These calculated values have been blurred a little, so none is exact

* bixbyite In2O3, first-neighbour pair formed by a single Al atom replacing In and substitutional N on the O site: approximate HSE06 binding energy for E_F pinned at the conduction band's bottom -0.23 eV
* silicon, substitutional Sb on the Si sublattice paired with a C_i interstitial: approximate HSE06 binding energy of the pair in charge state +2 0.04 eV
* 2H-AlN, nearest-neighbour pair of the Si_Al substitutional defect and the Y-on-Al substitution: approximate HSE06 binding energy of the 0 complex 1.11 eV
* cuprite (Cu2O), Zn on the Cu sublattice paired with an extra H atom between lattice sites at nearest-neighbour distance: approximate HSE06 (remark: the host may rearrange around H_i(-1)) association energy for Zn_Cu(0) + H_i(-1) → Zn_Cu–H_i(-1) 0.5 eV
* 4H-SiC [P63mc], C interstitial and B substituting for C side by side: approximate HSE06 (remark: B_C–C_i(+3) has rearranged away from the named sites) pair binding energy (B_C(+1) + C_i(+2) → B_C–C_i(+3)) 5.1 eV
* α-quartz SiO2, nearest-neighbor pair of hafnium at a silicon site and hafnium in place of one silicon atom: approximate HSE06 binding energy when E_F lies at mid-gap -0.41 eV
* β-Ga2O3, N on O's site next to N on O's site: approximate HSE06 binding energy of the complex formed via N_O(0) + N_O(0) → N_O–N_O(0) 2.05 eV
* zircon, ZrSiO4, La-on-Zr substitution and P at a site normally held by Si on neighbouring sites: approximate HSE06 binding energy associated with La_Zr(-1) + P_Si(+1) → La_Zr–P_Si(0) 0.48 eV
* hafnon, HfSiO4, Ti on the Hf sublattice directly beside the F_O substitutional defect: approximate HSE06 binding energy (positive if they attract) (between neutral defects) 3.18 eV
* hexagonal La2O3, first-neighbour pair formed by N on the O sublattice and substitutional N on the O site: approximate HSE06 (remark: the host may rearrange around N_O(+2); a level of N_O–N_O may be missing) fixed-charge binding energy for N_O(0) + N_O(+2) → N_O–N_O(+2) 3.33 eV
* B1 MgO, complex of Ga substituting for Mg and substitutional Sc on the Mg site at nearest-neighbour separation: approximate HSE06 binding energy (positive if they attract) (Ga_Mg(+1) + Sc_Mg(+1) → Ga_Mg–Sc_Mg(+2)) -0.28 eV
* wurtzite ZnO, single Ga atom replacing Zn in the first coordination shell of substitutional Ag on the Zn site: approximate HSE06 binding energy associated with Ag_Zn(0) + Ga_Zn(+1) → Ag_Zn–Ga_Zn(+1) 0.22 eV
* germanium, tin replacing a germanium atom beside indium at a germanium site: approximate HSE06 association energy for In_Ge(-1) + Sn_Ge(0) → In_Ge–Sn_Ge(-1) -0.07 eV
* alpha-Al2O3 [R-3c], F-on-O substitution with the C-on-Al substitution as its nearest neighbour: approximate HSE06 (remark: C_Al–F_O can rearrange into a lower defect) binding energy of the +2 complex 0.35 eV
* InGaZnO4 [P2/m], Al_Ga-Hf_In complex, an ordered alloy: approximate HSE06 binding energy at E_F = mid-gap -0.18 eV
* diamond (C), interstitial H next to interstitial H: approximate HSE06 binding energy (positive if they attract) (between neutral defects) 2.37 eV
* bulk 2H-WSe2, W vacancy in the first coordination shell of a vacant W site: approximate HSE06 (remark: v_W–v_W(-3) may not be converged) binding energy for v_W(-2) + v_W(-1) → v_W–v_W(-3) 1.27 eV
* monoclinic HfO2, F_i defect paired with Sc at a site normally held by Hf at nearest-neighbour distance: approximate HSE06 (remark: Sc_Hf–F_i can rearrange into a lower defect; F_i can rearrange into a lower defect) binding energy of the pair in charge state -2 0.05 eV
* tungstenite (WS2) [P63/mmc], nearest-neighbor pair of a missing W atom and a vacant W site: approximate HSE06 (remark: v_W–v_W(-2) may not be converged) binding energy when E_F lies at mid-gap 2.13 eV
* wurtzite GaN, C on Ga's site next to C on Ga's site: approximate HSE06 defect-pair binding energy for C_Ga(+1) + C_Ga(+1) + e⁻ → C_Ga–C_Ga(+1) 1.97 eV
* beta-Si3N4, Ti substituting for Si in the first coordination shell of a single C atom replacing Si: approximate HSE06 pair binding energy at total charge -1 1.01 eV
* bixbyite Sc2O3, N_O-N_O pair: approximate HSE06 fixed-charge binding energy for N_O(0) + N_O(+2) → N_O–N_O(+2) 4.01 eV
* monoclinic ZrO2 [P21/c], nearest-neighbor pair of Mg in place of one Zr atom and F at an O site: approximate HSE06 (remark: the host may rearrange around F_O–Mg_Zr(+1); the host may rearrange around Mg_Zr(+2)) binding energy when E_F lies at the host's own trapped hole's level 0 eV
* tetragonal SrTiO3, Nb-on-Ti substitution paired with Mg at a site normally held by Ti at nearest-neighbour distance: approximate HSE06 (remark: sensitive to the host's soft mode; the perfect host can distort, which the reference lacks) fixed-charge binding energy for Mg_Ti(-2) + Nb_Ti(+1) → Mg_Ti–Nb_Ti(-1) -0.27 eV